ML estimates for real and hypothetical materials.

Within ML-r2SCAN+U+rVV10 shifted to the HSE06 gap, MnSr2(LaO3)2 (space group C2/m) is found to have a refractive-index anisotropy at 589 nm of 0.071. R-3c Ni3C(10-14) on P63/mmc Co(0001), fit 2 was studied in ML-r2SCAN+rVV10, where its interfacial contact potential equals -0.47 eV.